Estimated by a model fitted to DFT

| Formula | Space group | System | Functional | Remark | Result |
|---|---|---|---|---|---|
| diamond cubic Si | Fd-3m | interstitial Be next to interstitial Fe | ML-estimated HSE06 | - | binding energy (positive if they attract) (between neutral defects) 0.63 eV |
| monoclinic hafnium oxide | P2$_{1}$/c, No. 14 | complex formed by Ba on the Hf site and Mn on the Hf site | surrogate HSE06 | shallow levels aren't counted | transition level above valence band (-4/-5) 5.58 eV |
| bixbyite indium oxide | - | complex formed by K on the In site and Sn on the In site | estimated HSE06 | - | binding energy (positive if they attract) (K_In(0) + Sn_In(+1) → K_In–Sn_In(+1)) 0.37 eV |
| rutile TiO2 | P42/mnm | interstitial Mn next to interstitial Na | ML-predicted HSE06 | - | binding energy (positive if they attract) (Mn_i(+3) + Na_i(+1) → Mn_i–Na_i(+4)) 0.03 eV |